Output of a DFT surrogate for possibly hypothetical materials (not first-principles results)

ML-r2SCAN predicts that the (100) facet of aluminum oxide hydroxide (AlO(OH)) (Pnma, #62) has an ionization potential of 6.86 eV. ML-r2SCAN with hybrid band edges predicts that amorphous Nb0.7Sn0.3O2.35 on InAlAs2 (remark: a learned potential made the glass; this method failed a lab check) has an electron barrier of 0.37 eV. ML-r2SCAN+U gives CoCu$_{5}$Y$_{2}$Ba$_{4}$S$_{14}$ (Cmmm, #65) a predicted band gap of 0.00 eV. an ML model of the study of a defect (r2SCAN, against HSE06's band edges, with one trapped carrier's self-interaction removed) predicts that sodium substituting for mercury (NaHg) in HgMg$_{3}$S$_{4}$ (P$\bar{4}$3m, #215) (remark: further charges may be stable) has a defect's formation energy in mid-gap, under the growth that favours it of 0.75 eV. ML-PBEsol gives Cr$_{4}$GaTi$_{2}$Ge(112) (C2/m, #12) a work function of 4.53 eV. ML-r2SCAN gives NiPtTeO6 (P312) a mean lattice thermal conductivity with one isotope of each element at 300 K by the Boltzmann equation in r2SCAN of 19.0 W/(m K). ML-r2SCAN with hybrid band edges predicts that GaN covered by a-Ga$_{0.9}$Sc$_{0.1}$O$_{1.5}$ (remark: a learned potential made the glass; this method failed a lab check) has an electron barrier of 0.52 eV. ML-r2SCAN gives UAl$_{2}$O$_{6}$ (C2/m, #12) (absolute temperature 300 K) an isotopically pure lattice thermal conductivity of 12.5 W/(m K).